Machine-learning estimates, not calculations

[surrogate r2SCAN+rVV10] monoclinic In₂Ge₂O₇(010) covered by orthorhombic CsO(010): interfacial work of separation = 1.1 J/m²
[surrogate r2SCAN+rVV10] cubic TmAu(110) covered by cubic MgPd(110): interfacial work of separation = 2.3 J/m²
[surrogate r2SCAN+rVV10] R-3m NaHF2(01-12) on Pm-3m CsPbF3(110): interfacial work of separation = 0.4 J/m²
[surrogate r2SCAN+rVV10] cubic LaPb₃(110) covered by cubic YZn(110): interfacial work of separation = 2.2 J/m²
[surrogate r2SCAN+rVV10] Pmmm KAuO2(011) on I41/amd HfSiO4(101): interfacial work of separation = 1 J/m²
[surrogate r2SCAN+rVV10] tetragonal ZrH₂(101) covered by orthorhombic V₂B₃(010): interfacial work of separation = 3.6 J/m²
[surrogate r2SCAN+rVV10] P42/mnm SnO2(100) on Pm-3m BaZrO3(100): interfacial work of separation = 0.8 J/m²
[surrogate r2SCAN+rVV10] P63/mmc Er(10-10) on Fm-3m Pt(100): interfacial work of separation = 5.6 J/m²
[surrogate r2SCAN+rVV10] body-centered tetragonal Pa(110) covered by fcc Cu(111): interfacial work of separation = 3.6 J/m²
[surrogate r2SCAN+rVV10] α-CaF₂(111) covered by tetragonal Mo₂N(100) (remark: this method failed a lab check: work of separation): interfacial work of separation = 0.5 J/m²
[surrogate r2SCAN+rVV10] tetragonal Si₃Ge(110) [diamond structure (100)] covered by cubic LaZn(110) (remark: this method failed a lab check: work of separation): interfacial work of separation = 2.6 J/m²
[surrogate r2SCAN+rVV10] trigonal SrZn₂P₂(0001) covered by cubic Nb₃Ge(111) (remark: this method failed a lab check: work of separation): interfacial work of separation = 2.8 J/m²
[surrogate r2SCAN+rVV10] P4/mmm TiAl(110) on P42/mnm IrO2(101): interfacial work of separation = 5.2 J/m²
[surrogate r2SCAN+rVV10] trigonal SrMg₂Sb₂(0001) covered by hexagonal Nb₂GaC(0001) (remark: this method failed a lab check: work of separation): interfacial work of separation = 2.2 J/m²
[surrogate r2SCAN+rVV10] tetragonal Sr₂ZnN₂(001) covered by rhombohedral Ti₅Al₂C₃(0001) (remark: this method failed a lab check: work of separation): interfacial work of separation = 2.3 J/m²
[surrogate r2SCAN+rVV10] interface between Zn(0001) and Ti-ended PbTiO₃(100) (remark: this method failed a lab check: a work of adhesion's change between two substrates): interfacial work of separation = 0.7 J/m²
[surrogate r2SCAN+rVV10] interface between Nb(110) and B-ended ReB₂(0001) (remark: this method has passed no lab check, and failed one on pairs that react): interfacial work of separation = 4.8 J/m²
[surrogate r2SCAN+rVV10] orthorhombic Ag₂SeO₄(001) covered by trigonal MgCl₂(0001): interfacial work of separation = 0.3 J/m²
[surrogate r2SCAN+rVV10] tetragonal BaCu₂O₂(001) covered by TiAl3-type NbGa₃(001) (remark: this method failed a lab check: work of separation): interfacial work of separation = 1.3 J/m²
[surrogate r2SCAN+rVV10] hexagonal Zr₃Al₃C₅(0001) covered by H-phase Ti₂AlN(0001): interfacial work of separation = 3.7 J/m²
[surrogate r2SCAN+rVV10] hexagonal Li₃P(0001) covered by face-centered cubic Pd(111) (remark: this method failed a lab check: work of separation): interfacial work of separation = 1.8 J/m²
[surrogate r2SCAN+rVV10] C2/m NbTe2(20-1) on Pm-3m Ca3BiN(100) (remark: this method failed a lab check: work of separation): interfacial work of separation = 0.9 J/m²
[surrogate r2SCAN+rVV10] hexagonal MoP(0001) covered by cubic LaMg(111): interfacial work of separation = 3.2 J/m²
[surrogate r2SCAN+rVV10] cubic SiC₂N₄(100) covered by L12-ordered CuAu₃(110) (remark: this method failed a lab check: work of separation): interfacial work of separation = 0.9 J/m²
[surrogate r2SCAN+rVV10] tetragonal BaO₂(001) covered by cubic FeNi₃(110) (remark: this method failed a lab check: work of separation): interfacial work of separation = 3.2 J/m²
[surrogate r2SCAN+rVV10] monoclinic Cu₂SiSe₃(010) covered by cubic SrN₂O₆(110): interfacial work of separation = 0.4 J/m²
[surrogate r2SCAN+rVV10] hexagonal Sm(0001) covered by cubic HfRu(111): interfacial work of separation = 3.8 J/m²
[surrogate r2SCAN+rVV10] cubic SrF₂(111) covered by tetragonal V₃B₂(100) (remark: this method failed a lab check: work of separation): interfacial work of separation = 0.9 J/m²
[surrogate r2SCAN+rVV10] kesterite-type Cu₂ZnSnS₄(100) covered by tetragonal InGaP₂(001) [zincblende (100)]: interfacial work of separation = 1.3 J/m²
[surrogate r2SCAN+rVV10] P6/mmm BaAg5(11-21) on Fm-3m KF(100) (remark: this method failed a lab check: work of separation): interfacial work of separation = 0.4 J/m²
[surrogate r2SCAN+rVV10] body-centered cubic Li(100) covered by tetragonal Co₂B(101): interfacial work of separation = 2.6 J/m²
[surrogate r2SCAN+rVV10] Fd-3m LaRu2(110) on I-42d CuGaS2(110) (remark: this method failed a lab check: work of separation): interfacial work of separation = 2.3 J/m²